Output of a DFT surrogate for materials that may not exist (not simulated directly)

Calculations on amorphous Fe–Hf–Ta–B (83 at.% Fe, 5 at.% Hf, 4 at.% Ta and 8 at.% B) with ML-r²SCAN (remark: a learned potential made the glass) yield a formation energy per atom of 0.08 eV per atom.
With ML-r2SCAN+rVV10, we obtain for amorphous Fe73Ge27 oxide (remark: a learned potential made the glass) a formation energy per atom of -1.96 eV per atom.
With ML-r2SCAN+rVV10, we obtain for amorphous titanium yttrium aluminum oxide (Y/(Ti+Y+Al) = 0.35, Al/(Ti+Y+Al) = 0.14) (remark: a learned potential made the glass) a formation energy per atom of -3.54 eV per atom.
Calculations on amorphous SiBAlON (27.5 at.% Si, 8.3 at.% B, 5.8 at.% Al, 22.1 at.% O and 36.1 at.% N) with ML-r2SCAN+rVV10 (remark: a learned potential made the glass) yield a formation energy per atom of -1.68 eV per atom.
With ML-r2SCAN+rVV10, we obtain for amorphous silicon sodium oxide (Na/(Si+Na) = 0.45) (remark: a learned potential made the glass) a formation energy per atom of -2.73 eV per atom.
With ML-r2SCAN+rVV10, we obtain for amorphous Zr-Si-O (cation ratio Zr:Si = 89:11) (remark: a learned potential made the glass) a formation energy per atom of -3.59 eV per atom.
With ML-r2SCAN+rVV10, we obtain for amorphous silicon sodium oxide (Na/(Si+Na) = 0.23) (remark: a learned potential made the glass) a formation energy per atom of -2.88 eV per atom.
With ML-r2SCAN+rVV10, we obtain for amorphous Hf55Al45 oxide (remark: a learned potential made the glass) a formation energy per atom of -3.53 eV per atom.
Calculations on amorphous As26Nb26Te48 with ML-r2SCAN+rVV10 (remark: a learned potential made the glass) yield a formation energy per atom of -0.21 eV per atom.
Calculations on amorphous silicon barium yttrium oxide (Ba/(Si+Ba+Y) = 0.33, Y/(Si+Ba+Y) = 0.1) with ML-r2SCAN+rVV10 (remark: a learned potential made the glass) yield a formation energy per atom of -3.23 eV per atom.
With ML-r2SCAN+rVV10, we obtain for amorphous Li92Te8 oxide (remark: a learned potential made the glass) a formation energy per atom of -2.13 eV per atom.
Calculations on amorphous tin magnesium aluminum zinc oxide (Mg/(Sn+Mg+Al+Zn) = 0.2, Al/(Sn+Mg+Al+Zn) = 0.16, Zn/(Sn+Mg+Al+Zn) = 0.15) with ML-r2SCAN+rVV10 (remark: a learned potential made the glass) yield a formation energy per atom of -2.15 eV per atom.
Calculations on amorphous Sn43Zn26Ga22In9 oxide with ML-r2SCAN+rVV10 (remark: a learned potential made the glass) yield a formation energy per atom of -1.77 eV per atom.
With ML-r2SCAN+rVV10, we obtain for amorphous In61Zn23W8Sn8 oxide (remark: a learned potential made the glass) a formation energy per atom of -1.79 eV per atom.
With ML-r2SCAN+rVV10, we obtain for amorphous zinc niobium silicon oxide (Nb/(Zn+Nb+Si) = 0.25, Si/(Zn+Nb+Si) = 0.25) (remark: a learned potential made the glass) a formation energy per atom of -2.39 eV per atom.
With ML-r²SCAN, we obtain for amorphous Co–Pd–B (83 at.% Co, 8 at.% Pd and 9 at.% B) (remark: a learned potential made the glass) a formation energy per atom of 0.11 eV per atom.
With ML-r2SCAN+rVV10, we obtain for amorphous Al–H (69 at.% Al and 31 at.% H, density 1.839 g/cm³) (remark: a learned potential made the glass) a formation energy per atom of 0.00 eV per atom.
Calculations on amorphous Sb21Ga19Te60 with ML-r2SCAN+rVV10 (remark: a learned potential made the glass) yield a formation energy per atom of -0.13 eV per atom.
Calculations on amorphous Ge–Se–S (14 at.% Ge, 60 at.% Se and 26 at.% S) with ML-r2SCAN+rVV10 (remark: a learned potential made the glass) yield a formation energy per atom of -0.03 eV per atom.
Calculations on amorphous Ge–P–Te (33 at.% Ge, 34 at.% P and 33 at.% Te) with ML-r2SCAN+rVV10 (remark: a learned potential made the glass) yield a formation energy per atom of 0.10 eV per atom.
With ML-r2SCAN+rVV10, we obtain for amorphous SiWON (23.5 at.% Si, 10.1 at.% W, 45.2 at.% O and 21.3 at.% N) (remark: a learned potential made the glass) a formation energy per atom of -2.08 eV per atom.
With ML-r2SCAN+rVV10, we obtain for amorphous Al62Sc38 oxide (remark: a learned potential made the glass) a formation energy per atom of -3.45 eV per atom.
With ML-r²SCAN, we obtain for amorphous Co–Ta (79 at.% Co and 21 at.% Ta) (remark: a learned potential made the glass) a formation energy per atom of 0.06 eV per atom.
Calculations on amorphous Co–Nb–B (54 at.% Co, 30 at.% Nb and 16 at.% B) with ML-r²SCAN (remark: a learned potential made the glass) yield a formation energy per atom of -0.04 eV per atom.